Properties predicted by machine learning for materials that may not exist (not first-principles results).

Calculations on Hf<sub>3</sub>Ni<sub>3</sub>Sb<sub>4</sub> (I-43d) (temperature: 300) with ML-r²SCAN yield a direction-averaged phonon thermal conductivity of the isotopically pure crystal at room temperature from the Boltzmann transport equation with r2SCAN of 2.80 W/m-K.

With ML-r2SCAN+U, we obtain for ZrSn(SeO<sub>4</sub>)<sub>2</sub> (P2<sub>1</sub>/m) (at 300 K) a phonon thermal conductivity of the isotopically pure crystal of 2.85 W/m-K.

Calculations on Cs<sub>3</sub>KCu<sub>2</sub>P<sub>2</sub> (Pm) with ML-r2SCAN+rVV10 yield a direction-averaged phonon thermal conductivity of the isotopically pure crystal at room temperature from the Boltzmann transport equation with r2SCAN of 0.67 W/m-K.

Calculations on K<sub>6</sub>Ni<sub>3</sub>Sb<sub>2</sub>P<sub>4</sub> (Pmma) (at 300 K) with ML-r²SCAN yield a phonon thermal conductivity of the isotopically pure crystal of 0.84 W/m-K.

Calculations on CdTe<sub>2</sub> (Pa-3) (temperature: 300) with ML-r²SCAN yield a direction-averaged phonon thermal conductivity of the isotopically pure crystal at room temperature from the Boltzmann transport equation with r2SCAN of 0.77 W/m-K.

Calculations on La<sub>2</sub>YbScO<sub>6</sub> (Cc) (at 300 K) with ML-r²SCAN yield a phonon thermal conductivity of the isotopically pure crystal of 2.88 W/m-K.

Calculations on Ga<sub>3</sub>AlP<sub>4</sub> (P6<sub>3</sub>mc) (temperature: 300) with ML-r²SCAN yield a direction-averaged phonon thermal conductivity of the isotopically pure crystal at room temperature from the Boltzmann transport equation with r2SCAN of 68 W/m-K.

With ML-r2SCAN+rVV10, we obtain for MnPS<sub>4</sub> (C2/m) (at 300 K) a phonon thermal conductivity of the isotopically pure crystal of 23.4 W/m-K.

With ML-r2SCAN+rVV10, we obtain for Cs3SbSe3 (P213) (temperature: 300) a direction-averaged phonon thermal conductivity of the isotopically pure crystal at room temperature from the Boltzmann transport equation with r2SCAN of 0.240 W/m-K.

With ML-r2SCAN+U, we obtain for Sr<sub>2</sub>VO<sub>4</sub>Br (Pbcm) (at 300 K) a phonon thermal conductivity of the isotopically pure crystal of 1.65 W/m-K.

Calculations on Ba3WO6 (Cm) with ML-r²SCAN yield a direction-averaged phonon thermal conductivity of the isotopically pure crystal at room temperature from the Boltzmann transport equation with r2SCAN of 1.29 W/m-K.

Calculations on Rb<sub>2</sub>NiAs<sub>2</sub> (Cmcm) with ML-r2SCAN+rVV10 yield a direction-averaged phonon thermal conductivity of the isotopically pure crystal at room temperature from the Boltzmann transport equation with r2SCAN of 0.95 W/m-K.

Calculations on Sn<sub>3</sub>Ge<sub>5</sub>P<sub>6</sub> (I-43m) (at 300 K) with ML-r²SCAN yield a phonon thermal conductivity of the isotopically pure crystal of 8.3 W/m-K.

With ML-r2SCAN+U, we obtain for trinickel bis(arsenate) (P-1) (at 300 K) a phonon thermal conductivity of the isotopically pure crystal of 7.0 W/m-K.

Calculations on CsCdSb (P6<sub>3</sub>/mmc) (temperature: 300) with ML-r²SCAN yield a direction-averaged phonon thermal conductivity of the isotopically pure crystal at room temperature from the Boltzmann transport equation with r2SCAN of 1.53 W/m-K.

Calculations on Si3O4N2H2 (C2/c) (at 300 K) with ML-r²SCAN yield a phonon thermal conductivity of the isotopically pure crystal of 8.6 W/m-K.

Calculations on BaSrSb4Te8 (C2) with ML-r2SCAN+D4 yield a direction-averaged phonon thermal conductivity of the isotopically pure crystal at room temperature from the Boltzmann transport equation with r2SCAN of 0.45 W/m-K.

Calculations on indium oxide fluoride (R-3m) (at 300 K) with ML-r²SCAN yield a phonon thermal conductivity of the isotopically pure crystal of 7.0 W/m-K.

Calculations on CsSc<sub>5</sub>S<sub>8</sub> (C2/m) (at 300 K) with ML-r²SCAN yield a phonon thermal conductivity of the isotopically pure crystal of 2.49 W/m-K.

Calculations on KCuAsO<sub>4</sub> (R-3) (at 300 K) with ML-r2SCAN+U yield a phonon thermal conductivity of the isotopically pure crystal of 1.87 W/m-K.

With ML-r²SCAN, we obtain for La6Ag2Mo5O25 (Pmc21) (at 300 K) a phonon thermal conductivity of the isotopically pure crystal of 0.82 W/m-K.

With ML-r²SCAN, we obtain for K<sub>6</sub>YBi<sub>3</sub> (R-3m) (temperature: 300) a direction-averaged phonon thermal conductivity of the isotopically pure crystal at room temperature from the Boltzmann transport equation with r2SCAN of 0.40 W/m-K.

With ML-r2SCAN+rVV10, we obtain for Zn<sub>2</sub>SeTe (Pmc2<sub>1</sub>) (temperature: 300) a direction-averaged phonon thermal conductivity of the isotopically pure crystal at room temperature from the Boltzmann transport equation with r2SCAN of 12.2 W/m-K.

With ML-r2SCAN+rVV10, we obtain for Ba<sub>3</sub>Ga<sub>2</sub>Sb<sub>4</sub> (P-43m) a direction-averaged phonon thermal conductivity of the isotopically pure crystal at room temperature from the Boltzmann transport equation with r2SCAN of 0.97 W/m-K.